Rough figures, taken from calculations and perturbed at random.

Approximate HSE06 | a hydrogen interstitial neighboring titanium incorporated on the hafnium sublattice in m-HfO$_2$ | binding energy (energy released on pairing) for neutral defects | 1.67 eV
The binding energy (energy released on pairing) for neutral defects obtained with approximate HSE06 for interstitial oxygen neighboring sulfur incorporated on the oxygen sublattice in alpha-quartz SiO$_2$ is 3.73 eV.
For scandium incorporated on the magnesium sublattice neighboring sodium incorporated on the magnesium sublattice in MgO, the approximate HSE06 binding energy (energy released on pairing) for neutral defects is about 6.6 eV.
Here the binding energy (energy released on pairing) for neutral defects for Ca on Al's site next to a vacancy of Al in wurtzite AlN (P63mc) (remark: the host may rearrange around Ca_Al–v_Al(0); Ca_Al–v_Al can rearrange into a lower defect; v_Al can rearrange into a lower defect) is given by approximate HSE06 as 1.25 eV.
The value we adopt for the approximate HSE06 binding energy (energy released on pairing) for neutral defects of carbon incorporated on the oxygen sublattice neighboring carbon incorporated on the aluminum sublattice in corundum (Al$_2$O$_3$) (remark: a level of C_Al–C_O may be missing) is 5.2 eV.
This section concerns nitrogen incorporated on the oxygen sublattice neighboring gallium incorporated on the hafnium sublattice in ordered Hf$_{0.5}$Zr$_{0.5}$O$_2$ (Pc, atomically ordered alloy), whose binding energy (energy released on pairing) for neutral defects in approximate HSE06 is 1.3 eV.
The binding energy (energy released on pairing) for neutral defects for an oxygen vacancy defect neighboring calcium incorporated on the lanthanum sublattice in rhombohedral AlLaO$_3$ (R$\bar{3}$c), according to approximate HSE06, is 4.00 eV.
Modelling Nb on Zr's site next to Sr on Zr's site in monoclinic ZrO2 (P21/c) (remark: the host may rearrange around Sr_Zr(0)) with approximate HSE06, one finds that the binding energy (energy released on pairing) for neutral defects is 2.7 eV.
Within the approximate HSE06 approximation, the binding energy (energy released on pairing) for neutral defects for aluminum incorporated on the silicon sublattice neighboring aluminum incorporated on the silicon sublattice in β-Si$_3$N$_4$ takes the value about 0.27 eV.
Next is F on O's site next to interstitial H in InGaZnO4 (P2/m, an ordered alloy), where approximate HSE06 puts the binding energy (energy released on pairing) for neutral defects at about -0.18 eV.
For magnesium incorporated on the gallium sublattice neighboring magnesium incorporated on the gallium sublattice in GaAs, we find the approximate HSE06 binding energy (energy released on pairing) for neutral defects to be -0.2 eV.
The approximate HSE06 functional places the binding energy (energy released on pairing) for neutral defects for Si on In's site next to a vacancy of In in zinc-blende InP (F-43m) (remark: Si_In–v_In can rearrange into a lower defect; v_In(0) can rearrange into a lower defect; the host may rearrange around v_In(0); v_In can rearrange into a lower defect) at 1.26 eV.
For an oxygen vacancy defect neighboring carbon incorporated on the oxygen sublattice in alpha-Al$_2$O$_3$, the binding energy (energy released on pairing) for neutral defects expected from approximate HSE06 is 1.74 eV.
